ML-DFT-r2SCAN gives the (11-20) surface of trigonal HfZrN [P3m1, No. 156] a work function Φ of 3.31 eV.

ML-DFT-r2SCAN gives ScZrOxNy glass (Sc:Zr = 69:31, O:N = 87:13) (remark: a learned potential made the glass) a static relative permittivity ε_r of 23.2.

ML-HSE06 + spin-orbit coupling gives Zn0.75Cd0.25S0.625Te0.375/Mg0.3125Hg0.6875S, pseudomorphic on GaAs(110) (remark: this method failed a lab check) a conduction band offset of Hg0.6875Mg0.3125S with respect to Zn0.75Cd0.25S0.625Te0.375 of -1.07 eV.

ML-r²SCAN+rVV10 gives a bilayer of CrCuP2Se6 (remark: this method failed a lab check) an energy per unit area required to separate the layers of 0.274 J m-2.

ML-r²SCAN+rVV10 with HSE06 band edges predicts that the α-Ti3AlC2 (0001)/rock-salt nickel oxide (100) interface (remark: this method failed a lab check) has a Φ_Bn of 2.27 eV.

ML-r²SCAN+rVV10 gives the (10-1) surface of monoclinic CrNi12Sb3 [P2/m, No. 10] a surface energy σ of 1.89 J m-2.

ML-DFT-r2SCAN gives Be3Al4O9 [P-1] (at 300 K) a κ_L (isotopically pure) of 27.5 W/mK.

ML-DFT-r2SCAN predicts that (Eu,Nd)O_x-inserted amorphous SiO2/HfO2 (inserted cations: 50% Eu, 50% Nd) (remark: a learned potential made the glass; this method failed a lab check; the HfO2 is largely crystalline) has a shift in threshold voltage of -0.509 V.

ML-r²SCAN with HSE06's shift predicts that Ge0.18Sb0.11Te0.46Se0.25 glass (remark: a learned potential made the glass; this method failed a lab check) has a predicted Tauc gap of 0.85 eV.

an ML model of a dielectric-dependent hybrid + spin-orbit coupling gives β-Al1.5In0.5O3/β-Al0.75Ga1.25O3 on β-AlIn0.25Ga0.75O3(001) (remark: this method failed a lab check) a conduction band offset of β-Al0.75Ga1.25O3 with respect to β-Al1.5In0.5O3 of -0.14 eV.

ML-DFT-r2SCAN predicts that hexagonal CaMg3Zn3 [P6_3/m, No. 176] has an ω_p of 4.55 eV.

ML-r²SCAN+rVV10 predicts that Fm-3m Pd(100) on F-43m GaSb(110) (remark: this method failed a lab check) has a work per unit area to separate the interface into two free surfaces of 3.03 J m-2.

ML-r²SCAN+rVV10 gives Fm-3m Pt(111) on R-3c LaFeO3(01-12) (remark: this method failed a lab check) a work per unit area to separate the interface into two free surfaces of 1.59 J m-2.

ML-DFT-HSE06 predicts that hexagonal RaCa2In6O12 [P-6, No. 174] has an optical permittivity ε_opt of 4.02.

an ML model of the study of a defect (r²SCAN, against HSE06's band edges, with one trapped carrier's self-interaction removed) predicts that a copper substitutional on gallium (Cu_Ga) in monoclinic Ga2O3 [C2/m, No. 12] (remark: further charges may be stable) has a ΔE_f of the defect at midgap under optimal growth conditions for its formation of 1.06 eV.

an ML model of a dielectric-dependent hybrid + spin-orbit coupling predicts that β-Ga1.25Al0.75O3/β-AlGaO3, pseudomorphic on β-Ga2O3(010) (remark: this method failed a lab check) has a conduction band offset of β-AlGaO3 with respect to β-Al0.75Ga1.25O3 of 0.31 eV.

ML-r²SCAN+rVV10 gives amorphous B47Al33Ga15Zr5 oxide (remark: a learned potential made the glass) a modulus of elasticity in tension of 83 GPa.

ML-r²SCAN+rVV10 predicts that the (12-32) surface of rhombohedral CdZnTe2 [R32, No. 155] has a surface energy σ of 0.32 J m-2.

ML-r²SCAN+rVV10 predicts that the tetragonal molybdenum dioxide (001)/cubic yttrium hexaboride (111) interface (remark: this method failed a lab check) has a work per unit area to separate the interface into two free surfaces of 1.99 J m-2.

ML-DFT-r2SCAN gives the (110) surface of orthorhombic LaAg3Al2 [Cmmm, No. 65] a work function Φ of 3.45 eV.

ML-r²SCAN+rVV10 gives Tl5La3 [I4/mcm] a shear modulus of 22.7 GPa.

ML-DFT-r2SCAN predicts that AlGaAs2 (001) covered by indium triphosphide has a γ_int of 0.74 J m-2.

ML-DFT-r2SCAN gives cubic PdBiSe [P2_13, No. 198] a resistivity ρ at 300 K of 45.7 μΩ-cm.

ML-DFT-r2SCAN gives hexagonal Ru3Cs [P6_322, No. 182] an orientation-averaged linear expansion coefficient α(300 K) of 15.7 ppm/°C.

ML-r²SCAN+U gives monoclinic BiMg16ScO19 [P2_1/m, No. 11] a ΔH_f of -2.94 eV per atom.

ML-r²SCAN+rVV10 gives Ge0.68Sr0.19Al0.07Zr0.06O1.775 glass (remark: a learned potential made the glass) a mass per unit volume of 4.26 g/cm3.

ML-DFT-r2SCAN gives monoclinic Ca4HfMg3As4N4 [P2_1/m, No. 11] an ω_p of 2.74 eV.

ML-DFT (LDA) predicts that the (10-11) surface of trigonal Hf3TaAl2C2 [P3m1, No. 156] has a surface energy σ of 2.46 J m-2.

ML-DFT-r2SCAN predicts that a dilute Cu solute in Co [Fm-3m] has a ΔH_sol (elemental solute reference) of 0.46 eV.

ML-DFT-HSE06 predicts that the (110) surface of orthorhombic SrGa2S4 [Ama2, No. 40] (from the bulk band edges) has an ionization energy of 7.20 eV.

ML-r²SCAN+U predicts that NaMnVCl6 [P-31c] has a m_e* of 6.5 m_0.

ML-r²SCAN+rVV10 with HSE06 band edges gives 1L-ZrSe2 contacted by zirconium nitride (100) (remark: this method failed a lab check) a Φ_Bn of 0.18 eV.